| Formula | Theory | Remark | Metal gate effective work function [eV] |
|---|---|---|---|
| largely disordered BeZn on amorphous HfO2 with 4.5 O/nm² between them | ML-r2SCAN | a learned potential made the glass; this method failed a lab check | 3.7 |